# Machine-learning estimates for materials that may not exist

BaTiO3/SrHf0.25Sn0.75O3 on Ca0.5Pb0.5Zr0.5Hf0.5O3(001) by an ML model of a dielectric-dependent hybrid + SOC (remark: this method failed a lab check) => valence band discontinuity ΔE_v (positive if higher in BaTiO3) 0.98 eV
LaInO3/LaSc0.25In0.75O3 heterojunction grown on LaSc0.25In0.75O3(001) by an ML model of a dielectric-dependent hybrid + SOC (remark: this method failed a lab check) => valence band discontinuity ΔE_v (positive if higher in LaInO3) 0.06 eV
β-Al0.75Ga1.25O3/β-Al0.5In0.5GaO3 heterojunction grown on β-Al1.5In0.25Ga0.25O3(001) by an ML model of a dielectric-dependent hybrid + SOC (remark: this method failed a lab check) => valence band discontinuity ΔE_v (positive if higher in β-Al0.75Ga1.25O3) -0.37 eV
Sr0.5Pb0.5HfO3/LaScO3 heterojunction grown on PbSnO3(001) by an ML model of a dielectric-dependent hybrid + SOC (remark: this method failed a lab check) => valence band discontinuity ΔE_v (positive if higher in Sr0.5Pb0.5HfO3) 0.78 eV
β-Lu2O3/β-Al1.5In0.25Ga0.25O3 heterojunction grown on β-Al0.25Ga1.75O3(010) by an ML model of a dielectric-dependent hybrid + SOC (remark: this method failed a lab check) => valence band discontinuity ΔE_v (positive if higher in β-Lu2O3) 0.79 eV
Ca0.5Pb0.5GeO3/LaScO3 heterojunction grown on LaScO3(001) by an ML model of a dielectric-dependent hybrid + SOC (remark: this method failed a lab check) => valence band discontinuity ΔE_v (positive if higher in Ca0.5Pb0.5GeO3) 0.86 eV
PbZr0.5Ti0.5O3/CaHfO3 heterojunction grown on BiIn0.75Lu0.25O3(001) by an ML model of a dielectric-dependent hybrid + SOC (remark: this method failed a lab check) => valence band discontinuity ΔE_v (positive if higher in PbZr0.5Ti0.5O3) 1.17 eV
La0.5Y0.5ScO3/SrZrO3 heterojunction grown on K0.5Ag0.5Ta0.5Nb0.5O3(001) by an ML model of a dielectric-dependent hybrid + SOC (remark: this method failed a lab check) => valence band discontinuity ΔE_v (positive if higher in La0.5Y0.5ScO3) 0.54 eV
β-Al0.5In0.25Ga1.25O3/β-AlIn0.5Ga0.5O3 heterojunction grown on β-Ga2O3(001) by an ML model of a dielectric-dependent hybrid + SOC (remark: this method failed a lab check) => valence band discontinuity ΔE_v (positive if higher in β-Al0.5In0.25Ga1.25O3) 0.03 eV
La0.5Y0.5Sc0.75Lu0.25O3/PbSnO3 on La0.5Y0.5Sc0.75Lu0.25O3(001) by an ML model of a dielectric-dependent hybrid + SOC (remark: this method failed a lab check) => valence band discontinuity ΔE_v (positive if higher in La0.5Y0.5Sc0.75Lu0.25O3) -0.37 eV
PbZr0.75Ti0.25O3/Sr0.5Pb0.5ZrO3 heterojunction grown on PbZr0.75Ti0.25O3(001) by an ML model of a dielectric-dependent hybrid + SOC (remark: this method failed a lab check) => valence band discontinuity ΔE_v (positive if higher in PbZr0.75Ti0.25O3) -0.06 eV
PbZr0.5Ti0.5O3/KTaO3 heterojunction grown on PbSnO3(001) by an ML model of a dielectric-dependent hybrid + SOC (remark: this method failed a lab check) => valence band discontinuity ΔE_v (positive if higher in PbZr0.5Ti0.5O3) 0.81 eV
LaScO3/SrHf0.25Sn0.75O3 heterojunction grown on PbHf0.5Ti0.5O3(001) by an ML model of a dielectric-dependent hybrid + SOC (remark: this method failed a lab check) => valence band discontinuity ΔE_v (positive if higher in LaScO3) 0.68 eV
β-Al0.5In0.25Ga1.25O3/β-Al1.5In0.25Ga0.25O3 on β-Al0.75In0.5Ga0.75O3(−201) by an ML model of a dielectric-dependent hybrid + SOC (remark: this method failed a lab check) => valence band discontinuity ΔE_v (positive if higher in β-Al0.5In0.25Ga1.25O3) 0.37 eV
PbTiO3/SrGeO3 heterojunction grown on CaTiO3(001) by an ML model of a dielectric-dependent hybrid + SOC (remark: this method failed a lab check) => valence band discontinuity ΔE_v (positive if higher in PbTiO3) 1.36 eV
β-AlIn0.25Ga0.75O3/β-Al1.5Ga0.5O3 heterojunction grown on β-Al0.75In0.5Ga0.75O3(−201) by an ML model of a dielectric-dependent hybrid + SOC (remark: this method failed a lab check) => valence band discontinuity ΔE_v (positive if higher in β-AlIn0.25Ga0.75O3) 0.28 eV